compound & space group & case & method & remark & result \\
\hline
(110)-oriented orthorhombic ErZnPt surface & Imma & - & ML-DFT-r2SCAN & - & work function 3.62 eV \\
Cs31Ti8O31 & P1 & - & ML-r2SCAN+U & - & electron effective mass 1.55 m0 \\
monoclinic SrZrSiO$_{5}$ & C2/c & - & ML-DFT-r2SCAN & - & predicted VBM–CBM gap 4.97 eV \\
Sb & R-3m & dilute Mg solute & ML-r2SCAN+rVV10 & - & enthalpy of dissolution of the solute from its elemental form 0.00 eV \\
Au (001)/Ni$_{2}$B (101) (CuAl2 structure) & - & - & ML-r2SCAN+rVV10 & this method failed a lab check & work of separation W$_{sep}$ 3.08 J/m^2 \\
monoclinic Ba$_{3}$O$_{2}$At$_{2}$ & C2/m & - & ML-r2SCAN+rVV10 & - & predicted VBM–CBM gap 2.73 eV \\
cubic elemental tin (Sn) & Im-3m & single rhodium impurity atom & ML-DFT-r2SCAN & - & enthalpy of dissolution of the solute from its elemental form -0.50 eV \\
monolayer antimonene on Ir(110) & - & - & ML-r2SCAN+rVV10 & - & unrelaxed interfacial cleavage energy 3.72 J/m^2 \\
1L PdS$_{2}$/TiN (110) & - & - & ML-r2SCAN+rVV10 with HSE06 band edges & this method failed a lab check & Schottky barrier Φ$_{n}$ 0.86 eV \\
orthorhombic Ba$_{12}$MgAg$_{5}$ & Immm & - & ML-DFT-r2SCAN & - & bare plasma frequency ω$_{pl}$ 1.51 eV \\
V$_{2}$AlC/GaSb (001) contact & - & - & ML-r2SCAN with HSE06 band edges & this method failed a lab check & Schottky barrier Φ$_{n}$ 0.33 eV \\
orthorhombic cadmium metastannate (CdSnO$_{3}$) & Pnma & (100) surface & ML-DFT-PBEsol & - & surface energy per unit area 1.32 J/m^2 \\